NiPt6Au (C2/m) by ML-r²SCAN → shear modulus 60 GPa
CaCu2P2Se6 (P-1) by ML-r2SCAN+rVV10 → shear modulus 14 GPa
Ag14Ga2O15Zn24 (Pm) by ML-r²SCAN → shear modulus 27 GPa
Na3Se7Zr4 (C2/m) by ML-r²SCAN → shear modulus 34 GPa
O5Tb2Ti (P312) by ML-r²SCAN → shear modulus 61 GPa
TlBiGa4S8 (R3m) by ML-r²SCAN → shear modulus 17 GPa
P2SnTeZn2 (I-4m2) by ML-r2SCAN+rVV10 → shear modulus 36 GPa
Cu5In5SnTe12 (P-42_1m) by ML-r2SCAN+rVV10 → shear modulus 19 GPa